Estimates from a network trained on simulations for possibly hypothetical materials (not first-principles results).

crystal; space group; system; method; remark; result
amorphous Sr₀.₇Ga₀.₃O₁.₁₅; -; -; ML-r2SCAN with HSE06's shift; "a learned potential made the glass; this method failed a lab check"; predicted Tauc optical gap 3.93 eV
Mg₁₀NbV₅O₁₆; Cm; -; ML-r2SCAN; -; B_0 176 GPa
InSe monolayer in contact with Ru (101̄0); -; -; ML-r2SCAN+rVV10; -; unrelaxed W_sep 3.72 J/m2
Fm-3m Au(111) on P63/mmc YSF(0001), fit 4; -; -; ML-r2SCAN+rVV10 with HSE06 band edges; this method failed a lab check; Schottky barrier height for electrons 1.82 eV
Li₂SnTeSe₂; Cmc2₁; V_Sn defect, growth conditions giving the lowest defect formation energy; ML-r2SCAN+rVV10 with HSE06 band edges; further charges may be stable; formation energy ΔE_f with the Fermi level at the center of the bandgap 1.66 eV
amorphous Al₀.₄₈Si₀.₃₂Y₀.₂O₁.₆₆; -; -; ML-r2SCAN; a learned potential made the glass; formation energy -3.20 eV/atom
Gd₆Y₆W₂C₃N₁₉Cl₃; Cmmm; -; ML-r2SCAN; -; rigidity modulus 47.3 GPa
Ga₂Se₃; Cc; Ni_Ga defect; an ML model of the study of a defect (r2SCAN, against HSE06's band edges); further charges may be stable; defect formation energy at mid-gap under the most favorable growth conditions 0.46 eV